Formula; Symmetry; Theory; Shear sound velocity [km/s]
tetragonal scandium iron iridium silicide (Sc2FeIrSi2); #115; ML-r²SCAN; 3.28
Sr2ZrSn2Te3F8; P-1; ML-r²SCAN; 1.95
MnHf4; I4/mmm; ML-r²SCAN; 2.13
orthorhombic Ti-V-Al compound TiV2Al; #47; ML-r²SCAN; 3.69
tetragonal RaSe6O12; #85; ML-r²SCAN; 1.79
La3RhBr3; I4132; ML-r2SCAN+rVV10; 1.50
orthorhombic silver magnesium hafnium oxide (Ag2MgHfO4); #60; ML-r²SCAN; 2.32
orthorhombic Ag-Nd-Al compound AgNd5Al2; #55; ML-r²SCAN; 1.75